Task: estimate the ML-r²SCAN with HSE06 band edges result for a Bi vacancy in Al1 Bi3 O6 [R-3] (under the most favorable growth conditions for the defect) (remark: further charges may be stable).
Answer: energy of defect formation with the Fermi level at the gap centre 0.64 eV

Task: estimate the ML-r²SCAN+rVV10 result for Ba12 Ca8 O5 Sb10 [R3].
Answer: mh 0.92 m_0